Estimated by a model fitted to DFT

tetragonal Mo3B2(100)/orthorhombic Mo2C(111) interface by surrogate r²SCAN+rVV10 → work of separation 5.18 J/m^2
N-terminated ε-TaN-type TaN(11−21)–Ta(110) interface by surrogate r²SCAN+rVV10 (remark: this method has passed no lab check, and failed one on pairs that react) → work of separation 4.57 J/m^2
hexagonal YB2(10-10)/tetragonal Bi2O2Se(103) interface by surrogate r²SCAN+rVV10 (remark: this method failed a lab check: work of separation) → work of separation 2.15 J/m^2
Fm-3m PbF2(111) on Fm-3m CaSe(100) by surrogate r²SCAN+rVV10 → work of separation 0.68 J/m^2
P42/mnm TaO2(100) on P6/mmm LaCu2(10-11) by surrogate r²SCAN+rVV10 → work of separation 1.29 J/m^2
cubic RbAu(110)/cubic CsPbCl3(100) interface by surrogate r²SCAN+rVV10 → work of separation 0.59 J/m^2
hexagonal Nb2AlC(0001)/hexagonal Tm(10-11) interface by surrogate r²SCAN+rVV10 → work of separation 3.45 J/m^2
cubic MgAg(110)/trigonal Si3N4(10-10) interface by surrogate r²SCAN+rVV10 (remark: this method failed a lab check: work of separation) → work of separation 2.17 J/m^2
Pm-3m YMg(110) on P-4m2 Ga2AsP(112) [zincblende (110)] by surrogate r²SCAN+rVV10 (remark: this method failed a lab check: work of separation) → work of separation 2.36 J/m^2
YTaO4(−111)–Y(0001) interface by surrogate r²SCAN+rVV10 (remark: this method failed a lab check: a work of adhesion's change between two substrates) → work of separation 1.87 J/m^2
P41212 Ti5Si4(100) on R-3m Sr2NI(0001) by surrogate r²SCAN+rVV10 (remark: this method failed a lab check: work of separation) → work of separation 0.76 J/m^2
trigonal CaZn2As2(0001)/cubic HfO2(110) interface by surrogate r²SCAN+rVV10 → work of separation 1.24 J/m^2
cubic RuSi(110)/cubic Ar(110) interface by surrogate r²SCAN+rVV10 → work of separation 0.18 J/m^2
P63/m Nb3Se4(10-10) on P-4m2 AlInP2(100) [zincblende (110)] by surrogate r²SCAN+rVV10 (remark: this method failed a lab check: work of separation) → work of separation 1.06 J/m^2
cubic InTe(100)/cubic HoTl(100) interface by surrogate r²SCAN+rVV10 → work of separation 2.07 J/m^2
P4/mmm NbRu(110) on Fm-3m ScSb(100) by surrogate r²SCAN+rVV10 → work of separation 2.48 J/m^2